Approximate values: calculated results with some random noise added.

What does approximate HSE06 hybrid DFT give for the transition level below conduction band (+1/0) of La on Hf's site next to La on Hf's site in HfO2 (Pca21) (remark: the host may rearrange around La_Hf–La_Hf(+1))? about 5.3 eV.
What does approximate PBE0 give for the transition level below conduction band (0/-2) of F on O's site next to interstitial H in α-quartz GeO2 (P3121) (remark: F_O–H_i(-2) has rearranged away from the named sites; the host may rearrange around F_O–H_i(-2); at or just beyond a band edge in HSE06)? 0.11 eV.
The approximate HSE06 hybrid DFT data give the transition level below conduction band (+2/+1) for the carbon-hafnium pair (C_{O}–Hf_{Si}) in α-quartz SiO2 (remark: C_O–Hf_Si(+2) may not be converged; C_O–Hf_Si(+1) may not be converged; the host may rearrange around C_O–Hf_Si(+1); the host may rearrange around C_O–Hf_Si(+2)) as about 5.0 eV.
Within approximate HSE06 hybrid DFT, the transition level below conduction band (-1/-2) for the cadmium-zinc pair (Cd_{Ga}–Zn_{Ga}) in GaN comes to about 1.93 eV.
